Estimated by a model fitted to DFT

ML-predicted r²SCAN+rVV10 predicts that the hexagonal BaAgSb(10-10)/cubic C(100) interface has a work of separation of 1.11 J/m².